| compound | space group | case | functional | remark | result |
|---|---|---|---|---|---|
| amorphous Te0.82Mg0.18O1.82 | - | - | ML-r2SCAN+rVV10 | a learned potential made the glass | density 5.30 g/cm3 |
| CuGaS2 (110)/hexagonal CuAlO2 (10-10) interface | - | - | ML-r2SCAN+rVV10 with HSE06 band edges | - | hole barrier from CuGaS2 into CuAlO2 0.77 eV |
| Ag3VO2S2 | Cmm2 | vanadium on the Ag site | ML-r2SCAN+rVV10 with HSE06 band edges | further charges may be stable | (1+/0) level relative to the valence band maximum 1.28 eV |
| Na2Cd4Se2O3 | I-42d | - | ML-r2SCAN | without LO-TO splitting | highest phonon wavenumber at q = 0 (without LO–TO splitting) 494 cm-1 |
| Cu2(PO4)Cl | C2/c | Cl migration by the vacancy mechanism, charge: -1, path: the easiest | ML-HSE06 on a learned potential's paths | - | diffusion barrier 0.56 eV |
| amorphous Sb69Al31 oxide | - | - | ML-r2SCAN+rVV10 | a learned potential made the glass | ΔE_form -1.91 eV per atom |
| amorphous Te0.66Zn0.26Nb0.08O1.78 | - | - | ML-r2SCAN+rVV10 | a learned potential made the glass | density 5.45 g/cm3 |
| In0.1875Ga0.8125As0.6875Sb0.3125/Ge heterostructure, (001) orientation, at the in-plane lattice constant of Si0.59375Ge0.40625 | - | - | ML-HSE06 with spin–orbit coupling | this method failed a lab check | hole barrier from In0.1875Ga0.8125As0.6875Sb0.3125 into Ge -0.04 eV |